These calculated values have been blurred a little, so none is exact

Task: estimate the approximate hybrid DFT (HSE06) result for a magnesium atom occupying a zirconium lattice site paired with an aluminum atom occupying a zirconium lattice site in monoclinic zirconium(IV) oxide (space group P2₁/c, no. 14) (remark: the host may rearrange around Al_Zr–Mg_Zr(+1); the host may rearrange around Al_Zr–Mg_Zr(0)).
Answer: (+/0) donor level below the conduction band 4.54 eV

Q: What does approximate hybrid DFT (HSE06) give for an oxygen vacancy defect paired with a strontium atom occupying a hafnium lattice site in monoclinic hafnium(IV) oxide (remark: the host may rearrange around Sr_Hf–v_O(+2); a lower state of Sr_Hf–v_O(+2) may be missing; the host may rearrange around Sr_Hf(0))?
A: The binding energy of the complex (Sr_Hf× + Vac_O•• ⇌ (Sr_Hf-Vac_O)••, positive means attraction) is 1.38 eV.